Cr2SnN in R-3m by ML-r2SCAN -> incompressibility 112 GPa